CdSe [F-43m], F on Se's site; ML-r²SCAN+rVV10 with HSE06 band edges (remark: further charges may be stable); transition level above valence band (+1/0): 1.48 eV
La2O3 [Pbcn], O vacancy; ML-r²SCAN with HSE06 band edges (remark: further charges may be stable); transition level above valence band (+1/0): 4.31 eV
Be3WN4 [P63mc], interstitial N; ML-r²SCAN with HSE06 band edges (remark: further charges may be stable); transition level above valence band (+1/0): 1.56 eV
grossular garnet Al2Ca3Si3O12, Cl_O defect; ML-r²SCAN with HSE06 band edges (remark: further charges may be stable); transition level above valence band (+1/0): 5.95 eV
Ba6SbAs2P [P2_1/c, No. 14], Vac_Sb defect; ML-DD-RSH-CAM (remark: further charges may be stable); transition level above valence band (+1/0): 1.54 eV
La3InN4 [Cm, No. 8], Zr_La defect; ML-DD-RSH-CAM (remark: further charges may be stable); transition level above valence band (+1/0): 2.08 eV
Cu2BaTe2 [Pnma, No. 62], Vac_Cu defect; ML-r²SCAN with HSE06 band edges (remark: further charges may be stable); transition level above valence band (+1/0): 0.01 eV
Ba3Na3Y2Ga9S21 [Pnma], S vacancy; ML-r²SCAN with HSE06 band edges (remark: further charges may be stable); transition level above valence band (+1/0): 1.56 eV
In4ZnAs4Se [R3m, No. 160], C_Zn defect; ML-r²SCAN+rVV10 with HSE06 band edges (remark: further charges may be stable); transition level above valence band (+1/0): 0.25 eV
K2MgHf2Te6 [P-3], interstitial Mg; ML-HSE (remark: further charges may be stable); transition level above valence band (+1/0): 1.33 eV
CuKS [Pnma, No. 62], Nb_Cu defect; ML-HSE (remark: further charges may be stable); transition level above valence band (+1/0): 1.26 eV
Cd4TeSe3 [R3m, No. 160], Ag_Cd defect; ML-r²SCAN+rVV10 with HSE06 band edges (remark: further charges may be stable); transition level above valence band (+1/0): 0.01 eV